Estimates, from a fitted model

For each compound: ML-estimated volume per atom [Å³]; ML-estimated thermal conductivity [W/(m K)]
KYNiWO6 12.21 2.5
H14C11BrO2 9.77 2.4
Cs17Tm2Si3H3S19 32.1 0.42
Sn3Os 21.7 10
La6As6O17 14.34 2.4
Ba3Yb6Sn2Se2S12 24.9 0.9
La2ErGe2 27.1 1.8
Y2ReCl6 25.9 1.9